Estimates, from a fitted model

Columns: ML-estimated band gap [eV]; ML-estimated Vickers hardness H_V [gigapascals]; ML-estimated average volume per atom [Å³/atom]; ML-estimated Debye temperature Θ_D [kelvin]; ML-estimated formation enthalpy [eV atom⁻¹]
Li2Cd(GeSe3)2 = 2.3 2.4 24.7 210 -0.70
KGdGeSe4 = 2.3 1.9 28.7 180 -1.28
KTa0.2Sb0.8P2O8 = 4.3 4.0 14.42 360 -2.34
Li6Te4W3O20 = 4.0 4.0 12.91 310 -1.91
SmH3CSeO7 = 5.1 2.7 11.32 320 -1.72
Na2Si4S9 = 3.6 2.0 22.6 280 -1.00
CuGa0.18Cr0.82O2 (copper gallium chromium oxide) = 3.0 7.2 10.90 460 -1.71
Pr2.75Eu0.25WO6Cl3 = 3.4 4.3 15.71 320 -3.08